Machine-learning estimates for known or invented materials (not first-principles results)

compound  space group  case  functional  remark  defect formation energy E_f (E_F at midgap, most favorable chemical potentials) [eV]
Al9Si2O16(BO3)  Cm  interstitial Ag  an ML model of the study of a defect (r2SCAN, against HSE06's band edges)  further charges may be stable  1.96